## BaSnO₃ (100) (Pm3̄m) with a Rh₂P (111) (Fm3̄m) overlayer
ML-r²SCAN+rVV10 results
remark: this method failed a lab check
separation work: 1.74 J/m2

## CsF (100) (Fm3̄m) with a Bi₂SiO₅ (100) (Cmc2₁) overlayer
ML-r²SCAN+rVV10 results
remark: this method failed a lab check
separation work: 0.69 J/m2